Estimates, from a fitted model

For each compound: ML-estimated static dielectric constant; ML-estimated ε_∞
In₆W₂C₃N₆O₁₂ | 17.4, 4.15
CrCdFeO4 | 13.5, 4.86
Cs₃Ni₂O₄ | 9.2, 3.68
SrHf0.4Ti0.6O3 | 79, 4.65
HfCoTeO₆ | 13.8, 3.99
Mg₂As₁.₆₂P₀.₃₈O₇ | 8.0, 2.81
BaLa₂CuO₅ | 23.3, 4.70
Cs₂KPO₄ | 8.1, 2.59
La3Mn2P4Cl3O15 | 10.1, 3.13
Ba₂Ce₀.₀₁₃₅Sm₀.₀₀₄₅HoNbO₆.₀₃₆ | 39.8, 4.46
Lu₅Mn₂O₁₂ | 16.7, 4.80
CdAlSiS4(SH) | 8.1, 4.69
Pb₀.₇₂Ge₀.₂₈Se | 182, 20.7
KTaCuO4 | 18.1, 4.24
Rb₂ZnSe₂ | 7.8, 3.81
Mg7Sb10F8O18 | 9.7, 3.35
TbGaO₃ | 16.4, 3.93
MgTi₄Cu₃O₁₂ | 110, 6.2
La₂MgGeO₆ | 22.4, 4.26
Yb4AlS8 | 13.0, 6.0
AgTa₀.₅₇Nb₀.₄₃O₃ | 412, 5.8
LaEuS₃ | 18.1, 7.6
AgTa₀.₆₂Nb₀.₃₈O₃ | 402, 5.8
CoTeWO₆ | 14.3, 4.53
Sc₀.₂₅Y₀.₇₅Mn₂TaO₆ | 23.5, 4.44
PbTi0.9Hf0.1O3 | 118, 5.8
Ge₂Hg₆O₇ | 11.1, 5.2
TbGdNi₃Mo₃O₁₅ | 11.7, 4.34
KCoS₂O₈ | 6.4, 2.87
Ba₂Y₀.₉₅Dy₀.₀₅NbCe₀.₀₁₆O₆.₀₃₂ | 42.8, 4.45
Ca₄Sr₂Nd₄Ta₂Se₁₇ | 20.9, 7.5
Mo₃Ni₃O₈ | 12.7, 6.3